These calculated values have been blurred a little, so none is exact

Formula  Symmetry  Case  Functional  Complex binding energy for N$_\text{O}^{0}$ + Sr$_\text{Hf}^{-2}$ → (N$_\text{O}$–Sr$_\text{Hf}$)$^{-2}$ (isolated defects minus complex) [eV]
hafnium oxide  Pca2$_1$, #29  defect pair of a substitutional N impurity at the O site and a substitutional Sr impurity at the Hf site (NO–SrHf)  approximate HSE06  -0.02